A fitted model's guesses for materials that may not exist:

When trigonal Si3N4(10-10) with a RuS2(100) overlayer is calculated with ML-r2SCAN+rVV10 with HSE06 band edges, the band offset VBM(RuS2) − VBM(Si3N4) is 0.17 eV. When hexagonal CdS(0001)A with a RuSb2(101) overlayer is calculated with ML-r2SCAN+rVV10 with HSE06 band edges, the band offset VBM(RuSb2) − VBM(CdS) is 1.45 eV. We ran ML-r2SCAN+rVV10 with HSE06 band edges on ZrOS(100) with a CaPtO3(110) overlayer and found that its band offset VBM(CaPtO3) − VBM(ZrOS) is 0.21 eV. When RbTmS2(10-11) with a GaAsO4(0001) overlayer, lattice match 3 is calculated with ML-r2SCAN+rVV10 with HSE06 band edges (remark: 4f levels left out), the band offset VBM(GaAsO4) − VBM(RbTmS2) is -2.90 eV. When BaSnO3(100) with a CaWO4(001) overlayer is calculated with ML-r2SCAN+rVV10 with HSE06 band edges, the band offset VBM(CaWO4) − VBM(BaSnO3) is -1.58 eV. When cubic GaN(110) with an Y2O3(110) overlayer is calculated with ML-r2SCAN+rVV10 with HSE06 band edges, the band offset VBM(Y2O3) − VBM(GaN) is -1.41 eV. When Ge(111) with a GdNbO4(010) overlayer, lattice match 2 is calculated with ML-r2SCAN+rVV10 with HSE06 band edges (remark: 4f levels left out), the band offset VBM(GdNbO4) − VBM(Ge) is -4.32 eV. When MgF2(110) with a La4Ti3O12(01-12) overlayer is calculated with ML-r2SCAN+rVV10 with HSE06 band edges, the band offset VBM(La4Ti3O12) − VBM(MgF2) is 3.31 eV.